Machine-learning estimates, not calculations

Calculations on Pm-3m TmAu(110) on Pm-3m TbMg(110) with ML-r²SCAN+rVV10 yield a work of separation of 1.96 J/m².